{"compound": "Li(110) on BaZrO3(100)", "method": "ML-r2SCAN+rVV10", "remark": "this method failed a lab check", "work of separation W_sep [J/m2]": 1.3}
{"compound": "LaCd(100) on ZnSb2O6(100), fit 2", "method": "ML-r2SCAN+rVV10", "remark": "this method failed a lab check", "work of separation W_sep [J/m2]": 4.8}
{"compound": "Pm-3m NdB6(111) on P-6m2 MoC(11-20)", "method": "ML-r2SCAN+rVV10", "remark": "this method failed a lab check", "work of separation W_sep [J/m2]": 3.1}
{"compound": "P-4m2 InGaAs2(100) [zincblende (110)] on R-3c Zr3O(0001)", "method": "ML-r2SCAN+rVV10", "remark": "this method failed a lab check", "work of separation W_sep [J/m2]": 3.0}
{"compound": "AlSb(111)B on MgPdF6(0001)", "method": "ML-r2SCAN+rVV10", "remark": "this method failed a lab check", "work of separation W_sep [J/m2]": 4.3}
{"compound": "Pmmn CuTe(001) on C2/m MgV2O6(001)", "method": "ML-r2SCAN+rVV10", "remark": "this method failed a lab check", "work of separation W_sep [J/m2]": 0.3}
{"compound": "TiC(100) on HfSiO4(100)", "method": "ML-r2SCAN+rVV10", "remark": "this method failed a lab check", "work of separation W_sep [J/m2]": 0.9}
{"compound": "I4/mmm Mn2Au(001) on P4mm PbTiO3(100)", "method": "ML-r2SCAN+rVV10", "remark": "this method failed a lab check", "work of separation W_sep [J/m2]": 2.1}
{"compound": "MgTe(10-10) on TaON(100)", "method": "ML-r2SCAN+rVV10", "remark": "this method failed a lab check", "work of separation W_sep [J/m2]": 0.8}
{"compound": "Ir(111) on Zr5Al3C(10-10)", "method": "ML-r2SCAN+rVV10", "remark": "this method failed a lab check", "work of separation W_sep [J/m2]": 5.1}
{"compound": "RuSi(110) on cubic ZrO2(111)", "method": "ML-r2SCAN+rVV10", "remark": "this method failed a lab check", "work of separation W_sep [J/m2]": 1.3}
{"compound": "Ti(0001) on Na2S(111)", "method": "ML-r2SCAN+rVV10", "remark": "this method failed a lab check", "work of separation W_sep [J/m2]": 0.8}
{"compound": "CrI3(0001) on CsN3(101)", "method": "ML-r2SCAN+rVV10", "remark": "this method failed a lab check", "work of separation W_sep [J/m2]": 0.2}
{"compound": "Ta5Si3(101) on MgTiO3(01-12), fit 2", "method": "ML-r2SCAN+rVV10", "remark": "this method failed a lab check", "work of separation W_sep [J/m2]": 2.0}
{"compound": "BP(100) on SrN2O6(110)", "method": "ML-r2SCAN+rVV10", "remark": "this method failed a lab check", "work of separation W_sep [J/m2]": 0.9}
{"compound": "GaP(110) on SrTiO3(100)", "method": "ML-r2SCAN+rVV10", "remark": "this method failed a lab check", "work of separation W_sep [J/m2]": 0.7}
{"compound": "PrOBr(001) on Ti2AlN(0001)", "method": "ML-r2SCAN+rVV10", "remark": "this method failed a lab check", "work of separation W_sep [J/m2]": 1.1}
{"compound": "I4/mmm Sr2ZnN2(001) on P-62m Pd2Si(0001)", "method": "ML-r2SCAN+rVV10", "remark": "this method failed a lab check", "work of separation W_sep [J/m2]": 1.8}
{"compound": "BaTe(100) on Sc2O3(110)", "method": "ML-r2SCAN+rVV10", "remark": "this method failed a lab check", "work of separation W_sep [J/m2]": 0.6}
{"compound": "CaF2(111) on MgSe2(100)", "method": "ML-r2SCAN+rVV10", "remark": "this method failed a lab check", "work of separation W_sep [J/m2]": 0.5}
{"compound": "YPtSb(110) on GaP(110)", "method": "ML-r2SCAN+rVV10", "remark": "this method failed a lab check", "work of separation W_sep [J/m2]": 1.2}
{"compound": "Rb2PtS2(001) on SnSe(100) (Pnma)", "method": "ML-r2SCAN+rVV10", "remark": "this method failed a lab check", "work of separation W_sep [J/m2]": 0.4}
{"compound": "IrF3(01-12) on Cr3C(001)", "method": "ML-r2SCAN+rVV10", "remark": "this method failed a lab check", "work of separation W_sep [J/m2]": 3.9}
{"compound": "Na2Se(111) on Si(111)", "method": "ML-r2SCAN+rVV10", "remark": "this method failed a lab check", "work of separation W_sep [J/m2]": 0.8}